Throughout this document, values are a machine-learned model's estimates of what the named functional would produce, not calculations or measurements. Some random noise has been added.

[ML-predicted HSE06] The neutral-pair binding energy (positive when the pair is more stable than its separate neutral parts) for the F-on-O substitution as a nearest neighbour of substitutional P on the O site in anatase TiO2 is 1.93 eV.
We report the ML-predicted r2SCAN+rVV10 work of separation for an overlayer of Nb(110) on TiN(110) (rock salt structure) with 6.8e14 B atoms per square centimetre at the buried interface (remark: this method has passed no lab check, and failed one on pairs that react) as 4.35 J/m2.
When substitutional Pd on the Ge site and one Cu atom in place of a host Ge atom side by side in Ge (Fd-3m) is treated with ML-predicted HSE06, the pair dissociation energy (energy needed to split the neutral pair into isolated neutral defects) is 0.3 eV.
Result for a single vanadium interstitial located at the Si(111)/Sr boundary (remark: an idealized interface), ML-predicted r2SCAN level, segregation energy: -1.9 eV.
This section concerns the Ta_i defect with La occupying one Mo site as its nearest neighbour in bulk 2H-MoS2, whose pair binding strength (energy by which the neutral pair lies below its separate neutral constituents) in ML-predicted HSE06 is about 2.5 eV.
For interstitial Cl next to Al at a site normally held by C in C (Fd-3m), the pair dissociation energy (energy needed to split the neutral pair into isolated neutral defects) at the ML-predicted HSE06 level of theory is 2.9 eV.
The value we adopt for the ML-predicted HSE06 pairing energy (isolated neutral defects minus neutral pair, positive if bound) of a vacancy left by a missing Mg atom in the first coordination shell of P substituting for Mg in rock-salt MgO is about 5.72 eV.
For the neutral complex binding energy for a defect pair in silicon with the Ru_Si substitutional defect next to the Mo_i defect, the ML-predicted HSE06 value is about 1.87 eV.
The defect-defect binding energy obtained with ML-predicted HSE06 for germanium with interstitial Na sitting right next to the Be_Ge substitutional defect (remark: all defects neutral) is about 1.7 eV.
Within the ML-predicted r2SCAN approximation, the segregation energy (negative when the best interface site is more stable than a site inside the semiconductor) for interstitial Ru where Eu meets Si(001) (remark: an idealized interface) takes the value -5.7 eV.
Question: For interstitial Mn next to Sn on the Si sublattice in SiGe, what is the pair binding strength (energy by which the neutral pair lies below its separate neutral constituents) in ML-predicted HSE06? Answer: 0.3 eV.
Modelling the Ta_i defect where ZrNi3 (relaxed from COD 1523228) meets Ge(001) (remark: an idealized interface) with ML-predicted r2SCAN, one finds that the segregation energy (negative when the best interface site is more stable than a site inside the semiconductor) is -2.3 eV.
Modelling the nearest-neighbour pair of N at a site normally held by O and Cu at a site normally held by Hf in polar orthorhombic HfO2 with ML-predicted HSE06, one finds that the neutral complex binding energy is 1.00 eV.
For the dopant segregation energy of an interstitial Ta atom placed at the Zr2Si-on-Ge(111) interface (remark: an idealized interface), ML-predicted r2SCAN yields about -3.2 eV.
Method: ML-predicted r2SCAN; property: segregation energy; structure: substitutional S on the Ge site at an interface site in the ScSi (CrB type)/Ge(001) stack (remark: an idealized interface); value: -3.3 eV.
The ML-predicted HSE06 number for the neutral-pair binding energy (positive when the pair is more stable than its separate neutral parts) of the nearest-neighbour pair of Sc at a site normally held by Hf and the Sr-on-Hf substitution in polar orthorhombic HfO2 is -0.1 eV.
